| formula | symmetry | functional | result |
|---|---|---|---|
| Ba3CaAu | Immm | ML-r2SCAN | Poisson ratio 0.274 |
| Al0.5Ga0.5As/In0.25Al0.75As0.375P0.625 on Al0.5Ga0.5As(001) | - | ML-HSE06 with spin–orbit coupling | predicted bandgap of the first layer 1.96 eV |
| Er₅Ga₂Bi₂ intermetallic | Cmce | ML-r2SCAN | interband ε2 at 5 eV 9.5 |
| iridium copper arsenide Ir₂CuAs | P31m | ML-r2SCAN | imaginary part of the dielectric constant at a wavelength of 633 nm 20.7 |